Machine-learning estimates, not calculations

We ran estimated r2SCAN+rVV10 on MoSi$_2$ (110) grown on Bi$_2$GeO$_5$ (100) (remark: this method failed a lab check: work of separation) and found that its work of separation W$_{sep}$ is 1.58 J m⁻².

We ran estimated r2SCAN+rVV10 on AlGaN$_2$ (010) [wurtzite (10-10)] grown on ZnSiO$_3$ (110) and found that its work of separation W$_{sep}$ is 0.96 J m⁻².

We ran estimated r2SCAN+rVV10 on Cu$_6$Sn$_5$ (110) grown on ZrAl$_3$ (001) and found that its work of separation W$_{sep}$ is 2.36 J m⁻².

We ran estimated r2SCAN+rVV10 on YB$_6$ (110) grown on ZnWO$_4$ (110) (remark: this method failed a lab check: work of separation) and found that its work of separation W$_{sep}$ is 1.93 J m⁻².

When Nb (100) grown on YGe (001) is calculated with estimated r2SCAN+rVV10, the work of separation W$_{sep}$ is 2.47 J m⁻².

When YMg (110) grown on BaCu$_2$Se$_2$ (001) is calculated with estimated r2SCAN+rVV10 (remark: this method failed a lab check: work of separation), the work of separation W$_{sep}$ is 2.51 J m⁻².

When SmRh (100) grown on ZnTiO$_3$ (0001) is calculated with estimated r2SCAN+rVV10 (remark: this method failed a lab check: work of separation), the work of separation W$_{sep}$ is 2.47 J m⁻².

We ran estimated r2SCAN+rVV10 on I4/mcm Ta2B(101) on P63/mmc Pt2Si3(10-10) and found that its work of separation W$_{sep}$ is 4.24 J m⁻².

When the interface between Tl (0001) and IrO$_2$ (110) is calculated with estimated r2SCAN+rVV10 (remark: this method has passed no lab check, and failed one on pairs that react), the work of separation W$_{sep}$ is 1.71 J m⁻².

We ran estimated r2SCAN+rVV10 on P63/mmc Hf(0001) on R-3 In6WO12(0001) (remark: this method failed a lab check: work of separation) and found that its work of separation W$_{sep}$ is 4.54 J m⁻².

We ran estimated r2SCAN+rVV10 on Ca (110) grown on tetragonal MoO$_2$ (100) and found that its work of separation W$_{sep}$ is 2.83 J m⁻².

We ran estimated r2SCAN+rVV10 on Cd (0001) grown on Au (110) and found that its work of separation W$_{sep}$ is 1.95 J m⁻².

We ran estimated r2SCAN+rVV10 on the interface between Be (0001) and LaOCl (001) (remark: this method failed a lab check: a work of adhesion's change between two substrates) and found that its work of separation W$_{sep}$ is 0.29 J m⁻².

When TiSe$_2$ (0001) grown on RbHoO$_2$ (0001) is calculated with estimated r2SCAN+rVV10 (remark: this method failed a lab check: work of separation), the work of separation W$_{sep}$ is 0.41 J m⁻².

We ran estimated r2SCAN+rVV10 on Ta$_2$Te$_3$ (20$\bar{1}$) grown on K (110) and found that its work of separation W$_{sep}$ is 0.84 J m⁻².

When Ni$_3$S$_2$ (10$\bar{1}$1) grown on In$_4$Se$_3$ (010) is calculated with estimated r2SCAN+rVV10 (remark: this method failed a lab check: work of separation), the work of separation W$_{sep}$ is 0.61 J m⁻².

When Ta$_4$AlC$_3$ (0001) grown on CaIn$_2$P$_2$ (0001) is calculated with estimated r2SCAN+rVV10 (remark: this method failed a lab check: work of separation), the work of separation W$_{sep}$ is 2.68 J m⁻².

When the interface between Ni (001) and YPO$_4$ (100) is calculated with estimated r2SCAN+rVV10 (remark: this method failed a lab check: a work of adhesion's change between two substrates), the work of separation W$_{sep}$ is 1 J m⁻².

We ran estimated r2SCAN+rVV10 on triclinic HfZrO$_4$ (001) [baddeleyite (001)] grown on ZnAl$_2$S$_4$ (100) and found that its work of separation W$_{sep}$ is 1.34 J m⁻².

When the interface between Au (001) and quartz-type GeO$_2$ (0001) is calculated with estimated r2SCAN+rVV10 (remark: this method failed a lab check: a work of adhesion's change between two substrates), the work of separation W$_{sep}$ is 0.43 J m⁻².

We ran estimated r2SCAN+rVV10 on CaMoO$_4$ (001) grown on SnSb$_2$Te$_4$ (0001) and found that its work of separation W$_{sep}$ is 0.26 J m⁻².

When SrRuO$_3$ (010) grown on LaRu$_2$ (100) is calculated with estimated r2SCAN+rVV10, the work of separation W$_{sep}$ is 4.16 J m⁻².

When CoGe (100) grown on Y$_2$C (10$\bar{1}$4) is calculated with estimated r2SCAN+rVV10, the work of separation W$_{sep}$ is 3.25 J m⁻².

We ran estimated r2SCAN+rVV10 on Ag (100) grown on Li$_2$PdO$_2$ (001) (remark: this method failed a lab check: work of separation) and found that its work of separation W$_{sep}$ is 0.62 J m⁻².

We ran estimated r2SCAN+rVV10 on Er (10$\bar{1}$1) grown on MgO$_2$H$_2$ (0001) (remark: this method failed a lab check: work of separation) and found that its work of separation W$_{sep}$ is 0.83 J m⁻².

When PtCoO$_2$ (0001) grown on Sr$_2$SnS$_4$ (100) is calculated with estimated r2SCAN+rVV10 (remark: this method failed a lab check: work of separation), the work of separation W$_{sep}$ is 2.29 J m⁻².

We ran estimated r2SCAN+rVV10 on R-3m CuRhO2(10-14) on Fd-3m ZnFe2O4(111) and found that its work of separation W$_{sep}$ is 1.65 J m⁻².

We ran estimated r2SCAN+rVV10 on the interface between CuPd (110) and corundum-type Al$_2$O$_3$ (11$\bar{2}$0) (remark: this method failed a lab check: a work of adhesion's change between two substrates) and found that its work of separation W$_{sep}$ is 1.35 J m⁻².

When P-3m1 TiTe2(0001) on I4/mcm CuAl2(110) is calculated with estimated r2SCAN+rVV10, the work of separation W$_{sep}$ is 0.68 J m⁻².

When P63/mcm Sc5Ge3(10-10) on I4/mmm BaO2(001) is calculated with estimated r2SCAN+rVV10 (remark: this method failed a lab check: work of separation), the work of separation W$_{sep}$ is 5.77 J m⁻².

We ran estimated r2SCAN+rVV10 on FeCo (110) grown on HoRh (111) and found that its work of separation W$_{sep}$ is 3.45 J m⁻².

When MgSb$_2$O$_6$ (001) grown on KNdTe$_2$ (10$\bar{1}$4) is calculated with estimated r2SCAN+rVV10, the work of separation W$_{sep}$ is 1.74 J m⁻².